Neural-network predictions for materials that may not exist (not simulated directly).

a-Ta<sub>60</sub>Fe<sub>23</sub>B<sub>14</sub>Cu<sub>3</sub> | ML-r2SCAN (remark: a learned potential made the glass) | formation energy per atom 0.04 eV per atom
Yb3Ge5 on ZnTe(110) | ML-r2SCAN | specific interface energy γ<sub>i</sub> 0.00 J m⁻²
Al17 Cr12 in I-43m | ML-r2SCAN | formation enthalpy -0.09 eV per atom
Si<sub>1−x</sub>Sn<sub>x</sub> (x = 0.125)/Si<sub>0.875</sub>Ge<sub>0.09375</sub>Sn<sub>0.03125</sub> heterojunction on a (110) Ge substrate | ML-HSE06 + spin-orbit coupling (remark: this method failed a lab check) | valence-band offset (Si<sub>0.875</sub>Sn<sub>0.125</sub> minus Si<sub>0.875</sub>Ge<sub>0.09375</sub>Sn<sub>0.03125</sub>) 0.05 eV
In0.5Ga0.5As/Al0.375Ga0.625As on GaAs0.25P0.75(110) | ML-HSE06 + spin-orbit coupling (remark: this method failed a lab check) | valence-band offset (In<sub>0.5</sub>Ga<sub>0.5</sub>As minus Al<sub>0.375</sub>Ga<sub>0.625</sub>As) 0.44 eV
Bi4 O18 Sr2 Ti5 in R-3m | ML-r2SCAN | estimated E<sub>gap</sub> 2.73 eV
O7 Sc2 Ti2 in C2/m, substitutional niobium on the titanium site | an ML model of the study of a defect (r²SCAN, against HSE06's band edges) (remark: further charges may be stable) | defect formation energy at mid-gap under the most favorable growth conditions -0.39 eV
NiAuAl2 in P4/mmm | ML-r2SCAN | compression modulus 159 GPa
Al-terminated LiAlO<sub>2</sub>(101)–Cu<sub>3</sub>Au(111) interface | ML-r²SCAN+rVV10 (remark: this method failed a lab check) | interfacial work of separation 1.23 J m⁻²
amorphous Si9Se67Te24 | ML-r²SCAN+rVV10 (remark: a learned potential made the glass) | tensile modulus 14.1 GPa
tetragonal Si<sub>3</sub>Ge(210) [diamond structure (310)]/rhombohedral RbNdO<sub>2</sub>(0001) | ML-r²SCAN+rVV10 with HSE06 band edges (remark: 4f levels left out) | valence-band offset (Si<sub>3</sub>Ge minus RbNdO<sub>2</sub>) 0.51 eV
Ba1 Ge4 Rh2 S6 in Pbca, substitutional indium on the sulfur site | ML-HSE06 (remark: further charges may be stable) | E(+/0) - E<sub>VBM</sub> 0.98 eV
In1 Nb1 O8 Sr4 in Cmmm | ML-r2SCAN | ε(0) 30.1
Fm-3m Cu(111) on R-3m CuRhO2(01-12) | ML-r²SCAN+rVV10 (remark: this method failed a lab check) | interfacial work of separation 2.02 J m⁻²
non-crystalline Si<sub>0.78</sub>Mg<sub>0.2</sub>B<sub>0.02</sub>O<sub>0.751</sub>N<sub>0.693</sub> | ML-r²SCAN with HSE06's shift (remark: a learned potential made the glass; this method failed a lab check) | estimated optical band gap (Tauc) 5.16 eV
CaBi2 on diamond(111) | ML-r²SCAN with HSE06 band edges (remark: this method failed a lab check) | Schottky barrier to the conduction band 4.02 eV
Si1 Te4 Tl2 Zn1 in I-42m | ML-r²SCAN+rVV10 | conduction-band effective mass 0.32 m_0
tetragonal MgAs<sub>4</sub>(101)/orthorhombic Ag<sub>2</sub>O<sub>3</sub>(010) | ML-r²SCAN+rVV10 with HSE06 band edges | valence-band offset (MgAs<sub>4</sub> minus Ag<sub>2</sub>O<sub>3</sub>) 1.04 eV
ZrO<sub>2</sub>/crystalline W<sub>3</sub>V interface, interfacial oxygen 7 nm⁻² | ML-r2SCAN (remark: a learned potential made the glass) | unrelaxed W<sub>sep</sub> 3.02 J m⁻²
non-crystalline Ge<sub>23</sub>As<sub>14</sub>Sb<sub>4</sub>Se<sub>59</sub> | ML-r²SCAN+D3 (remark: a learned potential made the glass) | formation energy per atom -0.12 eV per atom
Ca3HgF8 in Pm-3m | ML-r2SCAN | conduction-band effective mass 0.73 m_0
Au2 Rb1 in Fd-3m | ML-PBEsol | estimated E<sub>gap</sub> 0.00 eV
Y16MnCu3Se10S6 in P1 | ML-r2SCAN | formation enthalpy -1.87 eV per atom
non-crystalline 75SiO<sub>2</sub>–10TiO<sub>2</sub>–10HfO<sub>2</sub>–5TeO<sub>2</sub> (mol%) | ML-r2SCAN (remark: a learned potential made the glass) | static relative permittivity ε<sub>r</sub> 5.57
Mn1 Na2 O8 S2 (111) in C2/c, from the bulk band edges | ML-r²SCAN+U | ionization potential 5.47 eV
F2 O1 Sn1 (001) in P2<sub>1</sub>, from the bulk band edges | ML-r2SCAN | ionization potential 9.85 eV
In0.625Al0.25Ga0.125As/In0.4375Al0.5625As0.75P0.25 on InAs(001) | ML-HSE06 + spin-orbit coupling (remark: this method failed a lab check) | conduction-band offset (In<sub>0.4375</sub>Al<sub>0.5625</sub>As<sub>0.75</sub>P<sub>0.25</sub> minus In<sub>0.625</sub>Al<sub>0.25</sub>Ga<sub>0.125</sub>As) 0.50 eV
In<sub>x</sub>Al<sub>1−x</sub>As (x = 0.625)/AlAs<sub>1−x</sub>Sb<sub>x</sub> (x = 0.75) heterojunction on a (001) In<sub>0.1875</sub>Al<sub>0.8125</sub>Sb substrate | ML-HSE06 + spin-orbit coupling (remark: this method failed a lab check) | valence-band offset (In<sub>0.625</sub>Al<sub>0.375</sub>As minus AlAs<sub>0.25</sub>Sb<sub>0.75</sub>) -0.12 eV
Al3 Ga1 S6 (131) in Pca2<sub>1</sub> | ML-r2SCAN | γ<sub>surf</sub> 0.50 J m⁻²
Ni20 Si6 Sn4 Sr5 in C2/m | ML-r2SCAN | plasma frequency ω<sub>p</sub> 2.47 eV
La3CoGa5 in P4/nmm | ML-r2SCAN | formation enthalpy -0.57 eV per atom
In4 Sc5 Zr1 in P4/mmm | ML-r2SCAN | formation enthalpy -0.44 eV per atom